All results below come from a machine-learned surrogate that estimates what the named method would give; none is a calculation or measurement. Some random noise has been added.

In this work, the neutral binding energy (referenced to the two isolated neutral defects, positive if pairing is favoured) for the Sc_Zr substitutional defect immediately neighbouring an interstitial Ni atom in ZrO2 at the ML-HSE06 level is about 4.81 eV.
According to ML-r2SCAN, the interface segregation energy (lowest-energy interface site minus semiconductor bulk site) for the alpha-FeSi2/Si(001) heterointerface hosting one As atom in place of a host Si atom (remark: an idealized interface) equals -0.72 eV.
Property: binding energy (separated minus paired, all defects neutral); system: Ti at a site normally held by Mo in the first coordination shell of an extra S atom between lattice sites in MoS2 (P63/mmc); ML-HSE06 value: 0.7 eV.
Question: For SrO-ended cubic perovskite-type SrTiO3(001) coated with Ag(111), with 7.7 atoms/nm² of F at the boundary (remark: this method failed a lab check: a work of adhesion's change between two substrates), what is the relaxed film-substrate work of separation in ML-r2SCAN+rVV10? Answer: 1.50 J/m².
ML-r2SCAN | Mg on a host lattice site at the plane of contact between TiSb (relaxed from COD 1531830) and Si(001) (remark: an idealized interface) | segregation energy (minimum dopant energy over interface sites minus its energy within the semiconductor) | -2.5 eV
Based on ML-HSE06, the neutral binding energy (referenced to the two isolated neutral defects, positive if pairing is favoured) for anatase TiO2 containing Cu at an interstitial site and one Cl atom in place of a host O atom as nearest neighbours is estimated at about -0.49 eV.
For the bulk-to-interface transfer energy (dopant energy at the best interface site minus that in the semiconductor) of the Hf interstitial at the boundary between Ge(111) and a film of Ta (remark: an idealized interface), ML-r2SCAN yields -2.3 eV.
